Rough figures, taken from calculations and perturbed at random.

Turning to Al0.75Ga0.25As0.25Sb0.75/Al0.25Ga0.75As0.375Sb0.625 on InP(110), the approximate HSE06 + SOC valence band discontinuity ΔEv (positive if higher in the first layer) amounts to about 0.1 eV.
For a co-doped Σ3(112) W grain boundary in a 3-fold cell, with interstice 1 occupied by F, interstice 3 by P and the tight-site W atom replaced by S, approximate r2SCAN (Ansatz, on a learned potential's structure, mesh ang: 32) gives the energy of segregation per defect as -0.41 eV.
The short answer is that the approximate r2SCAN+rVV10 with HSE06 band edges conduction band discontinuity ΔEc (positive if higher in the film) for Fd-3m C(110) on P21/c La2SiO5(100) is about 0.65 eV.
The approximate HSE06 number for the binding energy of the complex (positive if bound) for (Ti_Si–V_Si)^0 formed from Ti_Si^0 + V_Si^0 of Ti on Si's site next to a vacancy of Si in beta-Si3N4 (P63/m) (remark: Ti_Si–v_Si(0) can rearrange into a lower defect; the host may rearrange around Ti_Si–v_Si(0); Ti_Si–v_Si can rearrange into a lower defect; v_Si can rearrange into a lower defect) is 0.13 eV.
For a crystalline Ir3Al electrode on ZrO2, with 4.5 interfacial O atoms per nm² (remark: a learned potential made the glass), the unrelaxed work of adhesion expected from approximate r2SCAN is about 2.74 J m⁻².
With the approximate r2SCAN+rVV10 with HSE06 band edges functional, the valence band discontinuity ΔEv (positive if higher in the bottom layer) for a GaGeTe/MoSi2N4 heterobilayer (remark: this method failed a lab check: barrier for holes) works out to -1.0 eV.
Method: approximate r2SCAN+rVV10 with HSE06 band edges; property: conduction band discontinuity ΔEc (positive if higher in the top layer); structure: a GeS/BiOI heterobilayer; value: about 1.96 eV.
Property: valence band discontinuity ΔEv (positive if higher in the first layer); system: the Si1−xGex (x = 0.0625)/Si1−xGex (x = 0.40625) heterojunction, strained to Si (001); approximate HSE06 + SOC value: -0.2 eV.
The approximate r2SCAN data give the highest solute-jump saddle-point energy Esp for Au migration by the vacancy mechanism in TaN (P-6m2, WC-type, on Ta's site, paired with a vacancy of Ta) as about 2.69 eV.
Within the approximate HSE06 approximation, the binding energy of the complex (positive if bound) for neutral defects for In_Ge–V_Ge in germanium takes the value about 1.7 eV.
Here the impurity segregation energy from the bulk for Sn_Si at the a-Ti0.62(Si,Ge)0.38/Si0.5Ge0.5 contact (sample 3, plane 1, site 1, neighbors: 3 Ti, 2 Ge, 1 Si) is given by approximate r2SCAN (VASP, unrelaxed) as about -0.4 eV.
